Sr3Sb (space group P4_2/n)
functional: ML-PBEsol
enthalpy of formation: -0.63 eV atom⁻¹